Estimates, from a fitted model

Each compound, then its ML-estimated enthalpy of formation from the elements [eV/atom]
Lu3TaO7, -3.67
Zr0.42Ti0.58Zn2, -0.35
tetragonal KNdO2 (space group I41/amd, #141), -2.93
Sb0.9As0.1O2, -1.54
Li2InH2OCl5, -1.53
Sc3Sb5O12, -2.38
Y5Os2, -0.25
ZnTeO4, -1.38
hexagonal PbNi5 (space group P6/mmm, #191), 0.01
cubic Y1.4Cd0.6 (space group Fd-3m, #227), -0.27
Cd(SbS3)2, -0.32
Hf5Ge2, -0.65
orthorhombic BiSe0.34S0.66I (space group Pnma, #62), -0.39
Hf21Re24.5Mo0.5, -0.41
Fe2Pd, -0.07
MgP2, -0.53
C5Al6, -0.27
Ce2SCl4, -2.68
lithium tetrathioantimonate, -0.99
Zn6Te5Cl2, -0.72
Gd0.03Sm0.97CoO2.982, -2.61
TiCd2Si2, -0.23
zirconium(IV) bromide, -1.58
Y3HCl10, -2.35